Formula  Space group  Case  Functional  Remark  Result
CaSO4  Pmn21  (010) surface, from the bulk band edges  ML-HSE06  -  valence band maximum below the vacuum level 8.74 eV
Ti16H10Rh4O12S4  P-1  -  ML-HSE06  -  estimated band gap 0.00 eV
Sr4Cd2As2S3  P6_3/mmc  -  ML-r²SCAN+rVV10  -  formation enthalpy -1.68 eV per atom
Ca2ZnSbP  Cmc21  -  ML-r2SCAN  -  static dielectric constant ε0 17.2
BaCoCu4F12  I-42d  -  ML-HSE06  -  ε∞ 2.44
SnGeP4  Pbam  -  ML-r2SCAN  -  estimated band gap 1.05 eV
CaLa2MoO6  P2_1/c  -  ML-HSE06  -  estimated band gap 1.78 eV
amorphous Si0.5Y0.32Te0.18O1.84  -  -  ML-r²SCAN+rVV10  a learned potential made the glass  density (d) 3.96 g cm⁻³